These calculated values have been blurred a little, so none is exact.

Our approximate dielectric-dependent hybrid + spin-orbit coupling estimate of the VBM of KTaO₃ relative to Ba₀.₅Ca₀.₅SnO₃ for the KTaO₃/Ba₀.₅Ca₀.₅SnO₃ heterojunction (substrate: SrZr₀.₅Sn₀.₅O₃(001)) is 0.44 eV.
Applied to the β-Al₁.₂₅In₀.₂₅Ga₀.₅O₃/β-Ga₂O₃ heterojunction (substrate: β-Al₀.₅Ga₁.₅O₃(2̄01)) (remark: this method failed a lab check: barrier for holes), approximate dielectric-dependent hybrid + spin-orbit coupling gives the VBM of β-Al₁.₂₅In₀.₂₅Ga₀.₅O₃ relative to β-Ga₂O₃ as about 0.0 eV.
For reference, the approximate HSE06 + spin-orbit coupling VBM of AlP relative to Al₀.₈₁₂₅Ga₀.₁₈₇₅P for AlP/Al0.8125Ga0.1875P on Al0.8125Ga0.1875P(001) is -0.17 eV.
Estimated VBM of In₀.₃₁₂₅Ga₀.₆₈₇₅As₀.₂₅Sb₀.₇₅ relative to GaSb for In0.3125Ga0.6875As0.25Sb0.75/GaSb on GaSb(001) (approximate HSE06 + spin-orbit coupling): about -0.03 eV.
Applied to the Al₀.₆₂₅Ga₀.₃₇₅As₀.₁₂₅Sb₀.₈₇₅/In₀.₅Al₀.₅As₀.₇₅Sb₀.₂₅ heterojunction (substrate: InAs(001)), approximate HSE06 + spin-orbit coupling gives the VBM of Al₀.₆₂₅Ga₀.₃₇₅As₀.₁₂₅Sb₀.₈₇₅ relative to In₀.₅Al₀.₅As₀.₇₅Sb₀.₂₅ as about 0.2 eV.
Approximate dielectric-dependent hybrid + spin-orbit coupling predicts the VBM of LaScO₃ relative to BiLu₀.₇₅Y₀.₂₅O₃ for LaScO3/BiLu0.75Y0.25O3 on LaScO3(001) to be about -1.01 eV.
With exchange and correlation described by approximate HSE06 + spin-orbit coupling, the VBM of In₀.₁₈₇₅Al₀.₂₅Ga₀.₅₆₂₅N relative to GaN for the In₀.₁₈₇₅Al₀.₂₅Ga₀.₅₆₂₅N/GaN heterojunction (substrate: GaN(0001)) (remark: this method failed a lab check: barrier for holes) is about -0.1 eV.
If approximate HSE06 + spin-orbit coupling is used for the SiSn (Sn fraction 0.03125)/Si₀.₇₈₁₂₅Ge₀.₁₈₇₅Sn₀.₀₃₁₂₅ heterojunction (substrate: Si₀.₇₅Ge₀.₂₅(001)), the resulting VBM of Si₀.₉₆₈₇₅Sn₀.₀₃₁₂₅ relative to Si₀.₇₈₁₂₅Ge₀.₁₈₇₅Sn₀.₀₃₁₂₅ is 0.00 eV.
Within approximate HSE06 + spin-orbit coupling, the VBM of Hg₀.₁₈₇₅Mg₀.₈₁₂₅Se₀.₇₅Te₀.₂₅ relative to CdSe for the Hg₀.₁₈₇₅Mg₀.₈₁₂₅Se₀.₇₅Te₀.₂₅/CdSe heterojunction (substrate: GaSb(001)) comes to about -0.11 eV.
The entry for the GaAs/In₀.₁₈₇₅Ga₀.₈₁₂₅As₀.₃₁₂₅P₀.₆₈₇₅ heterojunction (substrate: GaAs(110)) records the approximate HSE06 + spin-orbit coupling VBM of GaAs relative to In₀.₁₈₇₅Ga₀.₈₁₂₅As₀.₃₁₂₅P₀.₆₈₇₅ as 0.28 eV.
Property: VBM of In₀.₁₈₇₅Ga₀.₈₁₂₅As₀.₆₂₅P₀.₃₇₅ relative to Al₀.₁₈₇₅Ga₀.₈₁₂₅As; system: In0.1875Ga0.8125As0.625P0.375/Al0.1875Ga0.8125As on GaAs(001); approximate HSE06 + spin-orbit coupling value: about -0.18 eV.
For the VBM of In₀.₄₃₇₅Ga₀.₅₆₂₅As₀.₁₈₇₅P₀.₈₁₂₅ relative to In₀.₈₁₂₅Al₀.₁₈₇₅As for the In₀.₄₃₇₅Ga₀.₅₆₂₅As₀.₁₈₇₅P₀.₈₁₂₅/InAlAs (In fraction 0.8125) heterojunction (substrate: In₀.₈₇₅Al₀.₁₂₅P(001)), the approximate HSE06 + spin-orbit coupling value is about 0.0 eV.
